Approximate values from a learned model for known or invented materials (not simulated directly):

According to ML-r2SCAN, Sr6Li6V2At2N3Cl5 [P1] has a cohesive energy including spin-orbit coupling of 3.6 eV per atom.
At the ML-r²SCAN+rVV10 level, SbS3 [P-1] shows a vibrational contribution to the free energy at 100 K of 31 meV/atom.
According to ML-r2SCAN, C₃₆H₃₀Ge₂O₂ [P-42m] (at 300 K) has a 100 × κC/(κP + κC) of 17.
At the ML-r2SCAN level, Ba2 Hg2 La1 O8 V1 [P4/mmm] shows an average sound speed v_avg of 2.5 km/s.
According to ML-r2SCAN, Ga1 In2 Sc1 [Fm-3m] has an interband part of Im ε(ω) at a photon energy of 2 eV of 27.
According to ML-r2SCAN, a neutral In vacancy in TaV2In [Cmcm] has a change in net magnetic moment per vacancy of 0.02 Bohr magnetons.
At the ML-r2SCAN level, Mn1 N2 Si1 [Pbcm] shows an estimated min. direct gap of 1.6 eV.
According to ML-r²SCAN+rVV10 with HSE06 band edges, RbPrSe₂(10-11) [R-3m] with a Na₂Te(110) [Fm-3m] overlayer (remark: 4f levels left out) has an Ec(Na₂Te) - Ec(RbPrSe₂) of 0.4 eV.